Al2Mg2Y (No. 139) by ML-r2SCAN meta-GGA => ratio of absorption cross-section to particle volume for a small sphere suspended in water at wavelengths of 400 to 700 nm 15.9 μm²/μm³